Co65Ge18P17 amorphous alloy
functional: ML-r²SCAN
remark: a learned potential made the glass
density: 8.08 g/cm³

GdTeRuSe2O4 [C222]
functional: ML-r²SCAN
remark: without LO-TO splitting
highest zone-center phonon: 680 cm-1

a-Ba2P2O7/InGaAs2 insulator-semiconductor interface
functional: ML-r2SCAN with hybrid band edges
remark: a learned potential made the glass; this method failed a lab check
electron barrier: 3.64 eV

Cl2H4NNa [I41/amd, tetragonal]
functional: ML-r²SCAN
electron effective mass: 0.45 m_e

Fr4O8P2Pd [P-1, triclinic], 300 K
functional: ML-r²SCAN
isotopically pure lattice thermal conductivity: 0.67 W/(m K)

cubic La2Hf2O7(110) on top of orthorhombic CaSnO3(010)
functional: ML-r2SCAN+rVV10 with HSE06 band edges
valence offset (film less substrate): 0.30 eV

In4Se3S2 [C2/m]
functional: ML-HSE06
estimated band gap: 0.00 eV

K2PaPuSe4 [P2/m, monoclinic]
functional: ML-r2SCAN+rVV10
bulk modulus: 41.1 GPa

RhW4 [C2/m, monoclinic], (100) surface
functional: ML-RPBE
adsorption energy of C by RPBE: 1.12 eV

PaO2 [C2/c], (100) surface
functional: ML-r2SCAN+rVV10
surface energy: 1.50 J/m2

In2KPt2 [I4/mmm, tetragonal], (114) surface
functional: ML-r²SCAN
work function: 3.44 eV

C16H23N3O5 [P1], N vacancy, in the growth that favours it most
functional: ML-r2SCAN with HSE06 band edges
remark: further charges may be stable
formation energy with Fermi level in mid gap: 1.52 eV

C16H10Br2O3 [P-1, triclinic]
functional: ML-r2SCAN+rVV10
shear modulus: 5.3 GPa

CaGe3Se6 [R3, rhombohedral]
functional: ML-r2SCAN+rVV10
electron effective mass: 0.42 m_e

V5Zn2 [I4/mmm, tetragonal], (001) surface
functional: ML-r²SCAN
work function: 4.09 eV

Cd2CrO6Zr [Pc, monoclinic], (111) surface
functional: ML-r²SCAN
surface energy: 1.00 J/m2